Within ML-r2SCAN+rVV10, hexagonal K6CoS4 (P6_3mc) is found to have an estimated electronic band gap of 1.5 eV.
a bilayer of SiS2 was studied in ML-r2SCAN+rVV10 (remark: this method failed a lab check), where its reversible work of separation per unit interface area equals 0.23 J/m2.
the matlockite-type LaOCl(001)/Ca(001) interface was studied in ML-r2SCAN+rVV10 with HSE06 band edges, where its φBn equals 0.5 eV.
Within ML-HSE06, rhombohedral K5Li3Br8 (R-3m) is found to have an estimated electronic band gap of 5.7 eV.
the interface of AlAsSb (18.75% Sb) with Zn0.375Mg0.625Se0.75Te0.25 grown on GaAs(001) was studied in ML-HSE06 + SOC (remark: this method failed a lab check), where its band offset VBM(first layer) − VBM(second layer) equals 0.8 eV.
Within ML-r2SCAN, cubic TaW2Mo (Fm-3m) is found to have a bulk modulus B of 281 GPa.
NaLaTa2O7 (Ima2) was studied in ML-r2SCAN, where its mh equals 2.9 m0.
Al7W2Se10S5 (R3) was studied in ML-r2SCAN+rVV10, where its isotopically pure average lattice thermal conductivity at 300 K (r2SCAN, BTE) equals 6 W m-1 K-1.
Vacancy-mediated O self-diffusion in orthorhombic Cu3GeO4 (Pmn2_1) (path: the easiest) was studied in ML-r2SCAN on a learned potential's paths, where its E_mig equals 0.7 eV.
a-SiAlOxNy (Si:Al = 68:32, O:N = 50:50) was studied in ML-r2SCAN with HSE06's shift (remark: a learned potential made the glass; this method failed a lab check), where its estimated Eg (Tauc) equals 5.2 eV.
Within ML-r2SCAN, orthorhombic Li3PuU3B3O18 (Amm2) is found to have a bulk modulus B of 88 GPa.
amorphous As59Te20Se21 was studied in ML-r2SCAN+rVV10 (remark: a learned potential made the glass), where its Young modulus equals 20 GPa.
Within an ML model of the study of a defect (r2SCAN, against HSE06's band edges), the point defect H_i in triclinic Mg3CdGa8O16 (P1) (remark: further charges may be stable) is found to have a ΔHf of the defect at EF = E_VBM + Eg/2 in its most favorable growth limit of 0.3 eV.
single-layer WSSe (S side down)/Ti2CCl2 was studied in ML-r2SCAN+rVV10, where its rigid work of separation equals 0.3 J/m2.
The point defect Pt_i in rhombohedral CuGeAsS (R3m) was studied in ML-HSE06 (remark: further charges may be stable), where its (+/0) defect level above the top of the valence band equals 0.2 eV.
tetragonal AlPb2TaO6 (P-42m) was studied in ML-r2SCAN, where its r2SCAN-calculated ε_inf equals 5.6.